{"compound": "LiRh(CO3)2", "space_group": "R-3", "method": "ML-r2SCAN", "density of states effective mass for electrons [m0]": 10.9}
{"compound": "Sc2SnTe4", "space_group": "C2/m", "method": "ML-r2SCAN+rVV10", "density of states effective mass for electrons [m0]": 0.93}